Estimated by a model fitted to DFT

ML-predicted r²SCAN+rVV10 gives Ta₃Al₂C(100) (P4₁32) covered by LaSe(100) (Fm3̄m) a work of separation of 1.94 J m⁻². ML-predicted r²SCAN+rVV10 predicts that I4/mmm SrGa4(112) on P42/m PdS(001) (remark: this method failed a lab check: work of separation) has a work of separation of 2.15 J m⁻².